These calculated values have been blurred a little, so none is exact

BN [P63/mmc], S migration by the interstitial mechanism, hexagonal, charge 0 by approximate DFT (r2SCAN) => 2D migration barrier in the (0 0 1) plane 0.09 eV